Within ML-r²SCAN+rVV10 with HSE06 band edges, yttrium tantalate (001) on top of Ca4As2O (001) is found to have a valence offset (film less substrate) of -4.09 eV.

Within ML-HSE06 hybrid DFT, the point defect F(S) in orthorhombic Cd3SeS2 (No. 43) (remark: further charges may be stable) is found to have a transition level above valence band (+1/0) of 1.89 eV.

Within ML-r²SCAN with hybrid band edges, the gallium nitride/a-Sc0.9Cd0.1O1.45 interface (remark: a learned potential made the glass; this method failed a lab check) is found to have an electron barrier of 1.42 eV.

Within ML-r2SCAN meta-GGA, trigonal YbAsO4 (No. 152) is found to have a shear modulus of 52 GPa.

The (110) facet of cubic SiC3 (No. 216) (from the bulk band edges) was studied in ML-HSE06 hybrid DFT, where its ionization potential equals 6.32 eV.

Within ML-r²SCAN+rVV10, monoclinic Na2MgSn2Se6 (No. 12) is found to have a mean electron mass of 0.55 electron masses.

a silver gallium sulfide (101)/SnF3 (100) junction, coincidence cell 2 was studied in ML-r²SCAN+rVV10 (remark: this method failed a lab check), where its work of separation equals 0.44 J/m².

amorphous Zn51Ga25As13Ge11 oxide was studied in ML-r²SCAN+rVV10 (remark: a learned potential made the glass), where its density equals 5.12 g/cm³.

amorphous Si62Y31Zr7 oxide was studied in ML-r²SCAN with HSE06's shift (remark: a learned potential made the glass; this method failed a lab check), where its predicted Tauc gap equals 6.01 eV.

Fm-3m Cu(111) on P-3m1 PtS2(0001) was studied in ML-r²SCAN+rVV10 with HSE06 band edges (remark: this method failed a lab check), where its electron barrier equals 0.52 eV.

calcium monosilicide on boron arsenide (110) was studied in ML-r2SCAN meta-GGA, where its interface energy equals -0.18 J/m².

The (100) facet of monoclinic Sc2CdTe4 (No. 12) was studied in an ML model of the study of adsorption in HSE06+D4 (starting from r²SCAN's structures), where its adsorption energy of H by HSE06+D4 equals 0.89 eV.

Within ML-r2SCAN meta-GGA, tetragonal Ba25Sr6Sn9Au5 (No. 121) is found to have a shear modulus of 11.8 GPa.

LiScB2Cl6 (Fm-3m) was studied in ML-r²SCAN+rVV10, where its energy of formation equals -1.54 eV per atom.

The (11-21) facet of hexagonal Mg2Ni7 (No. 180) was studied in ML-r2SCAN meta-GGA, where its surface energy equals 1.94 J/m².

Within ML-r²SCAN+D3, amorphous Ge13Si10Te67Se10 (remark: a learned potential made the glass) is found to have a formation energy of 0.02 eV/atom.

Within ML-r²SCAN+rVV10, a-Ti0.8Ba0.2O1.8 (remark: a learned potential made the glass) is found to have a formation energy of -3.38 eV/atom.

Within ML-r2SCAN meta-GGA, triclinic KYHP3O10 (No. 2) is found to have a static permittivity of 6.7.

Within ML-r2SCAN meta-GGA, the (001) facet of orthorhombic Zr3Ti2PC4 (No. 26) is found to have a work function of 4.30 eV.

orthorhombic HgTa2S4 (No. 25) was studied in ML-r2SCAN meta-GGA, where its plasma frequency equals 2.60 eV.

Within ML-r²SCAN+rVV10, rhombohedral NaTl3U3S8 (No. 166) is found to have a mean electron mass of 4.7 electron masses.

Hg-doped Al at 850 K was studied in ML-r2SCAN meta-GGA, where its free energy of segregation to grain boundaries equals -0.42 eV.

rhombohedral Y6In6Ni2Ge9C2 (No. 160) was studied in ML-r2SCAN meta-GGA, where its plasma frequency equals 2.85 eV.

orthorhombic AgCoO3 (No. 65) was studied in ML-r²SCAN, from the Fermi surface, where its mean plasma frequency equals 1.76 eV.

hexagonal Ta2NiAl3 (No. 194) was studied in ML-r2SCAN meta-GGA, where its predicted band gap equals 0.00 eV.

cubic Ti7Si7S4O32 (No. 205) was studied in ML-r2SCAN meta-GGA, where its electronic permittivity equals 4.03.

The (102) facet of tetragonal BaMn2O6 (No. 123) was studied in ML-r2SCAN meta-GGA, where its work function equals 5.77 eV.

Within ML-r2SCAN meta-GGA, Zn in Ag at 750 K is found to have a free energy of segregation to grain boundaries of -0.14 eV.

the interface of aluminum antimonide with In0.6875Al0.125Ga0.1875As on a (001) InP substrate was studied in ML-HSE06 + spin-orbit coupling (remark: this method failed a lab check), where its hole barrier from the first layer into the second equals 0.49 eV.

tetragonal NaCuSb (No. 129) was studied in ML-r2SCAN meta-GGA, where its resistivity at 300 K equals 18.7 μΩ cm.

Pd(001) on ZnTiO3(0001) (ilmenite structure) was studied in ML-r²SCAN+rVV10 with HSE06 band edges, where its electron barrier equals 2.43 eV.

The point defect I(N) in rhombohedral Y2In3N5 (No. 166) (at the defect's most favorable μ limit) was studied in ML-r²SCAN with HSE06 band edges (remark: further charges may be stable), where its formation energy with Fermi level in mid gap equals 3.96 eV.